# Neural-network predictions for possibly hypothetical materials (not calculations)

compound  space group  system  theory  remark  trap level E_t − E_v (−/0) [eV]
Zr₂Ti₇SiC₁₄N₃₂  Cm  N_Ti defect  ML-HSE06  further charges may be stable  1.16
Rb₃CeSc₂S₆  C2/m  V_Sc defect  ML-r2SCAN+rVV10 with HSE06 band edges  further charges may be stable  1.08